yeah CrFeS has an ML-estimated C_11 of 232 gigapascals
yeah MgSm4Pd [F-43m] has an ML-estimated C_11 of 62 gigapascals
yeah Cu2Ge2W has an ML-estimated C_11 of 352 gigapascals